Learned estimates of DFT results for materials that may not exist (not simulated directly):

ML-DD-RSH-CAM run on ZnMnBiSe3 [P212121, No. 19], Bi_Zn (remark: further charges may be stable) finished: (0/1-) acceptor level above the valence band = 1.45 eV
ML-DD-RSH-CAM run on Bi2Sr9Te6 [P-3m1, No. 164], Bi_Te (remark: further charges may be stable) finished: (0/1-) acceptor level above the valence band = 0.25 eV
ML-r2SCAN with HSE06 band edges run on Ruddlesden–Popper Ti2Dy2O5S2, F_S (remark: further charges may be stable; 4f levels left out) finished: (0/1-) acceptor level above the valence band = 2.31 eV
ML-r2SCAN with HSE06 band edges run on TiMg3SrN4 [I41/a, No. 88], Pd_Mg (remark: further charges may be stable) finished: (0/1-) acceptor level above the valence band = 1.79 eV
ML-HSE06 run on GaAlF6 [R-3], Mg on Ga's site (remark: further charges may be stable) finished: (0/1-) acceptor level above the valence band = 1.53 eV
ML-HSE06 run on germanium telluride (GeTe) [R3m, No. 160], Ga_Ge (remark: further charges may be stable) finished: (0/1-) acceptor level above the valence band = 0.07 eV
ML-r2SCAN with HSE06 band edges run on CdSiO3 [C2/c], Al on Si's site (remark: further charges may be stable) finished: (0/1-) acceptor level above the valence band = 1.43 eV
ML-HSE06 run on gallium phosphide (GaP) [F-43m, No. 216], V_Ga (remark: further charges may be stable) finished: (0/1-) acceptor level above the valence band = 0.70 eV
ML-r2SCAN with HSE06 band edges run on cadmium metaarsenate (CdAs2O6) [C2/m, No. 12], Co_As (remark: further charges may be stable) finished: (0/1-) acceptor level above the valence band = 2.00 eV
ML-r2SCAN with HSE06 band edges run on AgGdRaS3 [C2/m, No. 12], Zn_Ag (remark: further charges may be stable) finished: (0/1-) acceptor level above the valence band = 1.99 eV
ML-HSE06 run on Ga4GeSb2Te [I-42m, No. 121], O_Te (remark: further charges may be stable) finished: (0/1-) acceptor level above the valence band = 0.70 eV
ML-HSE06 run on Be3TeS2 [Fdd2, No. 43], V_Be (remark: further charges may be stable) finished: (0/1-) acceptor level above the valence band = 0.86 eV
ML-HSE06 run on Sn2CaF6 [C2/c, No. 15], Ca_F (remark: further charges may be stable) finished: (0/1-) acceptor level above the valence band = 3.23 eV
ML-HSE06 run on Hf2Zr3Si3Sn2O20 [I41/a, No. 88], V_Si (remark: further charges may be stable) finished: (0/1-) acceptor level above the valence band = 2.18 eV
ML-HSE06 run on Zn2CaP2 [P-3m1, No. 164], Li_Zn (remark: further charges may be stable) finished: (0/1-) acceptor level above the valence band = 0.01 eV
ML-HSE06 run on Ca2KRbSb2 [P4mm, No. 99], K_i (remark: further charges may be stable) finished: (0/1-) acceptor level above the valence band = 2.33 eV